Calculated results with some random noise added

4H-SiC (P63mc), Mg_Si substitution next to P in place of one Si atom
functional: approximate HSE06
transition level above valence band (0/-1): 1.08 eV

2H-WSe2, Ta on W's site next to a vacancy of W
functional: approximate HSE06
-1/-2 level, VBM-referenced: 0.99 eV

β-Si3N4, Ge on Si's site next to Ti on Si's site
functional: approximate HSE06
0/-1 level relative to the VBM: 3.65 eV

monoclinic HfO2, interstitial Cu atom directly beside S at a site normally held by O
functional: approximate HSE06
remark: the host may rearrange around S_O–Cu_i(+8); S_O–Cu_i(+8) may not be converged; S_O–Cu_i(+7) may not be converged; the host may rearrange around S_O–Cu_i(+7); a level of S_O–Cu_i may be missing
transition level above valence band (+8/+7): 0.45 eV

Hf0.5Zr0.5O2 in hafnia's polar orthorhombic form, with Hf and Zr in alternate (001) planes, W substituting for Hf next to Y substituting for Zr
functional: approximate HSE06
remark: some electrons of W_Hf–Y_Zr(-5) may be the host's own; some electrons of W_Hf–Y_Zr(-7) may be the host's own; W_Hf–Y_Zr(-7) may not be converged
-5/-7 level relative to the VBM: 6.03 eV

low quartz (SiO2), interstitial K and the B_Si substitutional defect side by side
functional: approximate HSE06
ε(+1/0) above the valence band maximum: 1.6 eV

monoclinic ZrO2, gallium on the zirconium site
functional: approximate HSE06
remark: the host may rearrange around Ga_Zr(+1)
thermodynamic +1/0 level above the valence band: -0.12 eV

monoclinic Ga2O3, S_O-O_i complex
functional: approximate HSE06
remark: S_O–O_i(+2) has rearranged away from the named sites
thermodynamic charge transition level (+2/0) from the valence band: 2.28 eV

wurtzite AlN, Ca_Al substitutional defect in the first coordination shell of S substituting for N
functional: approximate HSE06
transition level above valence band (+1/0): 0.35 eV

wurtzite GaN, C on the Ga sublattice adjacent to substitutional Cd on the Ga site
functional: approximate HSE06
E(+1/0) − E_VBM: 0.77 eV

rock-salt MgO, Sc_Mg substitutional defect adjacent to Li on the Mg sublattice
functional: approximate HSE06
remark: at or just beyond a band edge in HSE06
ε(0/-1) referenced to the valence band edge: 7.14 eV

hexagonal La2O3, complex of the lanthanum vacancy and a vacant oxygen site
functional: approximate HSE06
remark: v_La–v_O(-5) may not be converged
ε(-3/-5) referenced to the valence band edge: 5.75 eV

silicon, Au_Si-Se_Si pair
functional: approximate HSE06
ε(0/-1) above the valence band maximum: 0.87 eV

hexagonal BN, vacancy on the B sublattice in the first coordination shell of N occupying one B site
functional: approximate HSE06
remark: the host may rearrange around N_B–v_B(-3); N_B–v_B(-3) may not be converged
-2/-3 ionization level above the VBM: 4.57 eV

Si2N2O (Cmc21), empty N lattice site and C on the N sublattice on neighbouring sites
functional: approximate HSE06
remark: C_N–v_N(+1) can rearrange into a lower defect; C_N–v_N(0) can rearrange into a lower defect; C_N–v_N can rearrange into a lower defect
transition level above valence band (+1/0): 1.85 eV

bixbyite In2O3 (Ia-3), missing In atom
functional: approximate HSE06
remark: v_In(+2) can rearrange into a lower defect; the host may rearrange around v_In(+2); the host may rearrange around v_In(+1)
transition level above valence band (+2/+1): 0.28 eV

argutite (GeO2), one N atom in place of a host O atom and As substituting for Ge on neighbouring sites
functional: approximate HSE06
remark: As_Ge–N_O(+6) may not be converged; As_Ge–N_O(+4) has rearranged away from the named sites; As_Ge–N_O(+4) may not be converged; the host may rearrange around As_Ge–N_O(+6)
transition level above valence band (+6/+4): 0.56 eV

C (Fd-3m), O replacing a C atom
functional: approximate HSE06
0/-1 thermodynamic level (from VBM): 4.18 eV

Cu2O (Pn-3m), V_Cu-V_Cu pair
functional: approximate HSE06
remark: the host may rearrange around v_Cu–v_Cu(-1)
thermodynamic -1/-2 level above the valence band: 0.7 eV

bixbyite Sc2O3, vacant Sc site beside a missing O atom
functional: approximate HSE06
transition level above valence band (-1/-2): 4.55 eV

cubic InP (F-43m), nearest-neighbor pair of P replacing an In atom and a P_In substitution
functional: approximate HSE06
remark: at or just beyond a band edge in HSE06
ε(+3/+2) referenced to the valence band edge: -0.28 eV

alpha-Ge, V_Ge vacancy
functional: approximate HSE06
remark: at or just beyond a band edge in HSE06
+1/0 level relative to the VBM: -0.11 eV

corundum (Al2O3), complex of Zr substituting for Al and Zr in place of one Al atom
functional: approximate HSE06
energy of the +1/0 transition above the valence band top: 5.73 eV

B4 ZnO, magnesium replacing a zinc atom next to the zinc vacancy
functional: approximate HSE06
transition level above valence band (+1/0): 0.85 eV

rutile SnO2, fluorine substituting for oxygen next to a zinc atom occupying a tin site
functional: approximate HSE06
transition level for 0/-1 relative to the VBM: 1.5 eV

zircon-type HfSiO4, B on Si's site next to a vacancy of O
functional: approximate HSE06
energy of the 0/-1 transition above the valence band top: 6.1 eV

rhombohedral LaAlO3 (R-3c), Mg on Al's site next to a vacancy of O
functional: approximate HSE06
(+1/0) level measured from the valence band maximum: 3.72 eV

litharge-type SnO, Na on Sn's site next to interstitial H
functional: approximate HSE06
remark: at or just beyond a band edge in HSE06
ε(0/-2) − E_V: 0.61 eV